Rough figures, taken from calculations and perturbed at random.

We consider a pair made of nitrogen substituting for oxygen and zirconium substituting for aluminum (N(O)–Zr(Al)) in sapphire (Al2O3), for which the approximate HSE06 ε(0/+1) − Ev is 2.33 eV.
Within approximate r2SCAN+rVV10 with HSE06 band edges, the valence band lineup (InSe measured from HfSSe) for HfSSe on InSe (remark: this method failed a lab check: barrier for holes) comes to about -0.87 eV.
Based on approximate r2SCAN, the upper-bound migration barrier for 2D percolation within the (0 0 1) plane for molybdenum diffusing interstitially in rutile GeO2 (charge state +5, unpaired electrons: 1) (remark: r2SCAN's barrier changed by +0.49 eV from the smaller supercell to the larger, so it may not be converged in the cell's size) is estimated at about 2.5 eV.
At the approximate HSE06 level, the binding energy of the complex for S(Si) (q = 0) + Te(Si) (q = 0) ⇌ (S(Si)–Te(Si)) (q = 0) (positive = bound) for a pair made of a substitutional sulfur atom and a substitutional tellurium atom (S(Si)–Te(Si)) in Si is 2.21 eV.
The value we adopt for the approximate r2SCAN+rVV10 with HSE06 band edges conduction band lineup (ZrSSe measured from WS2) of the 2D heterostructure ZrSSe/WS2 is about -1.4 eV.
According to approximate r2SCAN, the metastable ε(−2/−1) − Ev for a pair made of silicon substituting for hafnium and strontium substituting for hafnium (Si(Hf)–Sr(Hf)) in monoclinic ordered Hf0.5Zr0.5O2 (Pc, ordered alloy) equals about 0.91 eV.
Approximate HSE06 puts the binding energy of the complex for neutral pair from neutral constituents (positive = bound) for Si on La's site next to Sr on La's site in hexagonal La2O3 (P-3m1) at about 5.14 eV.
The GB segregation energy E_seg per defect for Cu Σ11(332) GB (structure II) + O_i (site 1), according to approximate r2SCAN (Ansatz, relaxing), is about -0.6 eV.
We report the approximate r2SCAN energy of segregation from the silicon interior to the interface for As in place of Ge or Si at the interface of Si0.5Ge0.5 on Si(111) (1.95×10¹⁴ per cm²) (remark: the alloy is an ordered stand-in) as 0.06 eV.
Approximate HSE06 predicts the three-dimensional migration energy for H migration by the interstitial mechanism in ZnTe (F-43m, zinc-blende, charge +1) to be 0.78 eV.
Q: What is the approximate r2SCAN metastable ε(0/+1) − Ev for a pair made of barium substituting for hafnium and niobium substituting for hafnium (Ba(Hf)–Nb(Hf)) in monoclinic HfO2 (remark: the host may rearrange around Ba_Hf–Nb_Hf(+1))? A: 0.37 eV.
What does approximate r2SCAN give for the ε(−1/0) − Ev of nitrogen substituting for oxygen (N(O)) in ZnO? about 0.27 eV.
